# ML estimates for known or invented materials (not first-principles results)

We ran ML-r2SCAN+rVV10 shifted to the HSE06 gap on SrSbAs₃ (P2₁2₁2₁) and found that its real part of the complex refractive index at 589 nm is 4.52.

We ran ML-r2SCAN+U shifted to the HSE06 gap on Ce2O2BrI (P4mm) and found that its real part of the complex refractive index at 589 nm is 2.05.

We ran ML-r2SCAN+rVV10 shifted to the HSE06 gap on Si₁₂Cl₄₀As₂Mn₃N₈S₈ (P-1) and found that its real part of the complex refractive index at 589 nm is 1.90.

We ran ML-r2SCAN shifted to the HSE06 gap on RbSbGa₂O₆ (Cc) and found that its real part of the complex refractive index at 589 nm is 1.74.

When Rb₅Li₂PrF₁₀ (Pnma) is calculated with ML-r2SCAN shifted to the HSE06 gap, the real part of the complex refractive index at 589 nm is 1.45.

When In₂SnS₄ (Pnma) is calculated with ML-r2SCAN shifted to the HSE06 gap, the real part of the complex refractive index at 589 nm is 3.38.

When Na₂Mg₂O₃ (P2₁/c) is calculated with ML-r2SCAN shifted to the HSE06 gap, the real part of the complex refractive index at 589 nm is 1.65.

We ran ML-r2SCAN shifted to the HSE06 gap on CeEr3S6 (P21/m) and found that its real part of the complex refractive index at 589 nm is 2.54.

When C₇H₇BrSe₂ (Cc) is calculated with ML-r2SCAN+rVV10 shifted to the HSE06 gap, the real part of the complex refractive index at 589 nm is 2.14.

We ran ML-r2SCAN+rVV10 shifted to the HSE06 gap on B₃₀H₂₈Cl₂O₁₄Zn₃ (P-1) and found that its real part of the complex refractive index at 589 nm is 1.74.

We ran ML-r2SCAN shifted to the HSE06 gap on LuBiV₂O₈ (I-4m2) and found that its real part of the complex refractive index at 589 nm is 2.26.

When K₂MgSnCl₆ (R3) is calculated with ML-r2SCAN shifted to the HSE06 gap with spin–orbit coupling, the real part of the complex refractive index at 589 nm is 1.86.